* nickel (Ni) in P3₁21, neutral single vacancy, at the Ni-rich extreme: ML-r²SCAN+rVV10 ΔE_f 1.56 eV
* Y2ScN3 in Pnma, neutral Sc vacancy, Sc-rich: ML-r²SCAN ΔE_f 8.70 eV
* In₂Mn₃Ni₃ in R3m, neutral manganese vacancy defect, at the Mn-rich extreme: ML-r²SCAN ΔE_f 0.36 eV
* GaNi₃ in P6₃/mmc, neutral nickel vacancy defect, at the Ni-rich extreme: ML-r²SCAN ΔE_f 1.13 eV